Values estimated by a neural network for possibly hypothetical materials (not first-principles results):

Crystal, Space group, Theory, Result
Fe3TaO7, P-1, ML-r2SCAN, absolute infrared intensity of the most intense band 1770 km/mol
In0.125Al0.5Ga0.375N–GaN heterointerface on GaN(10−10), -, ML-HSE06 + spin-orbit coupling, predicted E_g(GaN) 3.23 eV
trigonal Pd12 Sc1 Y3, P3121, ML-r2SCAN, smallest principal Drude plasma energy ħω_p 3.68 eV
triclinic S4 Sc1 Sn2, P-1, ML-r2SCAN+rVV10 shifted to the HSE06 gap, threshold energy for direct absorption of 10 per micrometer 2.12 eV
Zr2AgSn2, C2/m, ML-r2SCAN, longitudinal wave speed c_L 4.55 km s⁻¹
HfLaTeSb, P-6m2, ML-r2SCAN, reflectance at 633 nm 35.0 %
tetragonal Ge1 Mn7 O40 Sr24, I-4m2, ML-r2SCAN+U, magnetic energy difference ΔE = E_other − E_FM (lowest-energy other order) -3 meV per magnetic atom
hexagonal In3 Ir2 Ti3, P-62m, ML-r2SCAN, universal anisotropy 0.068